{"formula": "Pd2TeSe3", "sg": "C2/m", "xc": "ML-r²SCAN+rVV10", "ΔHf [eV/atom]": -0.30}
{"formula": "Pm3̄m LaPd₃(111)/R3̄m Bi₂Te₂Se(0001)", "xc": "ML-r²SCAN+rVV10 with HSE06 band edges", "remark": "this method failed a lab check", "Ec − EF at the interface [eV]": -0.73}
{"formula": "yttrium gallium oxide (YGa₃O₆)", "sg": "No. 146", "xc": "ML-PBE0", "remark": "without LO-TO splitting", "top zone-centre optical mode [cm^-1]": 684}
{"formula": "K12Na3AlGaAg3Sb8", "sg": "P63/mmc", "xc": "ML-r²SCAN+rVV10", "electron band mass [m_e]": 0.46}